A fitted model's guesses for possibly hypothetical materials.

a-Si0.77B0.09Al0.07Ta0.07Ox | ML-r²SCAN with HSE06's shift (remark: a learned potential made the glass; this method failed a lab check) | refractive index at a wavelength of 633 nm: 1.51
amorphous silicon aluminum zirconium oxynitride (Si0.5Al0.4Zr0.1O1.643N0.105) | ML-r²SCAN with HSE06's shift (remark: a learned potential made the glass; this method failed a lab check) | refractive index at a wavelength of 633 nm: 1.65
amorphous silicon tungsten titanium oxynitride (Si0.66W0.18Ti0.16O1.532N0.432) | ML-r²SCAN with HSE06's shift (remark: a learned potential made the glass; this method failed a lab check) | refractive index at a wavelength of 633 nm: 1.85
amorphous Ti54La28Si18 oxide | ML-r²SCAN with HSE06's shift (remark: a learned potential made the glass; this method failed a lab check) | refractive index at a wavelength of 633 nm: 2.11
amorphous C46Ti20N15H19 at 2.996 g/cm³ | ML-r²SCAN with HSE06's shift (remark: a learned potential made the glass; this method failed a lab check) | refractive index at a wavelength of 633 nm: 2.8
a-Ga0.58Zn0.37Ge0.05Ox | ML-r²SCAN with HSE06's shift (remark: a learned potential made the glass; this method failed a lab check) | refractive index at a wavelength of 633 nm: 1.91
a-Zn0.64In0.18Sn0.14Ga0.04Ox | ML-r²SCAN with HSE06's shift (remark: a learned potential made the glass; this method failed a lab check) | refractive index at a wavelength of 633 nm: 2.10
amorphous In79Te21 oxide | ML-r²SCAN with HSE06's shift (remark: a learned potential made the glass; this method failed a lab check) | refractive index at a wavelength of 633 nm: 2.13
a-Ta0.88Ba0.12Ox | ML-r²SCAN with HSE06's shift (remark: a learned potential made the glass; this method failed a lab check) | refractive index at a wavelength of 633 nm: 2.06
a-Si0.51Y0.4Ge0.09Ox | ML-r²SCAN with HSE06's shift (remark: a learned potential made the glass; this method failed a lab check) | refractive index at a wavelength of 633 nm: 1.72
amorphous Ti62Si21Nb17 oxide | ML-r²SCAN with HSE06's shift (remark: a learned potential made the glass; this method failed a lab check) | refractive index at a wavelength of 633 nm: 2.15
a-NbTaOx (Nb:Ta = 58:42) | ML-r²SCAN with HSE06's shift (remark: a learned potential made the glass; this method failed a lab check) | refractive index at a wavelength of 633 nm: 2.12
amorphous aluminum zirconium oxynitride (Al0.71Zr0.29O1.02N0.417) | ML-r²SCAN with HSE06's shift (remark: a learned potential made the glass; this method failed a lab check) | refractive index at a wavelength of 633 nm: 2.02
amorphous silicon aluminum oxynitride (Si0.56Al0.44O0.712N0.712) | ML-r²SCAN with HSE06's shift (remark: a learned potential made the glass; this method failed a lab check) | refractive index at a wavelength of 633 nm: 1.83
amorphous hafnium aluminum oxynitride (Hf0.61Al0.39O0.722N0.722) | ML-r²SCAN with HSE06's shift (remark: a learned potential made the glass; this method failed a lab check) | refractive index at a wavelength of 633 nm: 2.29
a-Zn0.73Ti0.19W0.08Ox | ML-r²SCAN with HSE06's shift (remark: a learned potential made the glass; this method failed a lab check) | refractive index at a wavelength of 633 nm: 2.09